Estimates from a network trained on simulations for possibly hypothetical materials:

With ML-r²SCAN, we obtain for Ag₃Zn (Pm-3m, no. 221) an interband ε_2 at 2 eV of 2.3.

Calculations on Zr₄Zn₁₆Ni₇Ru (Immm, no. 71) with ML-r²SCAN yield an interband ε_2 at 2 eV of 21.